Learned estimates of DFT results for real and hypothetical materials (not first-principles results):

Calculations on ordered HfGe0.5Si1.5(001) in Amm2, no. 38 with ML-r2SCAN yield a specific surface energy of 1.44 J m-2.
With ML-r2SCAN, we obtain for YAsTe2(0001) in R-3m, no. 166 an ionisation energy of 5.48 eV.
Calculations on Ca3Ag5 in Cmcm, no. 63 with ML-r2SCAN yield a predicted energy band gap of 0.00 eV.
With ML-r2SCAN, we obtain for Li6Nb8Po4O33 in P1 (remark: without LO-TO splitting) an ω_max(Γ) of 900 cm⁻¹.
With ML-r2SCAN with HSE06 band edges, we obtain for GaN(0001) with a Sc3In overlayer (remark: this method failed a lab check) an n-type SBH of 0.94 eV.
With ML-r2SCAN+rVV10, we obtain for CdZrAs2(103) in I-42d, no. 122 a specific surface energy of 0.87 J m-2.
With ML-r2SCAN, we obtain for an isolated Ti solute atom in alpha-tungsten an enthalpy of solution from the pure element of -0.75 eV.
Calculations on the (100) face of LaSe2 (lanthanum diselenide) in P4/nmm, no. 129 with ML-r2SCAN+rVV10 yield a specific surface energy of 0.74 J m-2.